Estimates from a network trained on simulations for possibly hypothetical materials (not calculations):

1. Al8GaRh7 (P6/mmm), Al and Rh on each other's sites, charge: 0: ML-r²SCAN energy to exchange two nearby atoms 1.82 eV
2. Zr5SN4 (R-3m), S and N on each other's sites, charge: 0: ML-r²SCAN energy to exchange two nearby atoms 2.41 eV
3. Hf2CuGe (P21/m), Cu and Ge on each other's sites, charge: 0: ML-r²SCAN energy to exchange two nearby atoms 0.40 eV
4. RhB (Cmcm), B and Rh on each other's sites, charge: 0: ML-r²SCAN energy to exchange two nearby atoms 4.97 eV
5. Ca$_3$Ga$_2$N$_4$ (C2/c), pair of Ga_Ca and Ca_Ga antisite defects, charge: 0: ML-r²SCAN energy to exchange two nearby atoms 3.60 eV
6. SrNb2O6 (Pbcn), Sr and Nb on each other's sites, charge: 0: ML-r²SCAN energy to exchange two nearby atoms 3.50 eV
7. TeSeO$_4$ (Pbam), pair of O_Se and Se_O antisite defects, charge: 0: ML-r²SCAN energy to exchange two nearby atoms 4.94 eV
8. Zr$_3$In (Pm$\bar{3}$n), pair of In_Zr and Zr_In antisite defects, charge: 0: ML-r²SCAN energy to exchange two nearby atoms 1.16 eV
9. GaHoO$_3$ (C2/m), pair of Ho_Ga and Ga_Ho antisite defects, charge: 0: ML-r²SCAN energy to exchange two nearby atoms 2.37 eV
10. Sr$_3$Mn$_{11}$ (Immm), pair of Mn_Sr and Sr_Mn antisite defects, charge: 0: ML-r²SCAN energy to exchange two nearby atoms 2.06 eV
11. C$_4$H$_{10}$ClNO$_3$ (P2$_1$), pair of Cl_C and C_Cl antisite defects, charge: 0: ML-r²SCAN energy to exchange two nearby atoms 3.09 eV
12. La2NiTiO6 (P21/c), Ni and Ti on each other's sites, charge: 0: ML-r²SCAN+U energy to exchange two nearby atoms 0.62 eV